Estimates, from a fitted model

Columns: ML-estimated refractive index; ML-estimated electronic permittivity; ML-estimated enthalpy of formation from the elements [eV/atom]; ML-estimated forbidden gap [electron volts]
AlCsLi₂₄O₂₀S₂ (No. 205) is 1.59 2.53 -2.2 6.13
S₇Sb₄Sr is 3.28 9.8 -0.63 1.50
H₂KO₅Re is 1.67 2.85 -1.6 4.00
K0.06Cs1.94Cd2S3O12 is 1.60 2.61 -1.8 5.22
Ce₂O₇Yb₂ is 2.26 4.94 -3.7 3.42
BiH₃ is 2.69 6.7 0.28 2.29
MoN₃Y is 2.82 7.4 -1.0 1.75
Sr3Fe2Ge3Se12 is 2.59 6.4 -1.0 1.41